Estimated by a model fitted to DFT

Compound & Theory & Remark & Work of separation W_sep [J/m²] \\
\hline
ZrAl3(001)/IrAs3(100) junction & ML-predicted r²SCAN+rVV10 & this method failed a lab check: work of separation & 2.15 \\
K(110) on KBr(001) (rock salt structure) & ML-predicted r²SCAN+rVV10 & this method failed a lab check: a work of adhesion's change between two substrates & 0.19 \\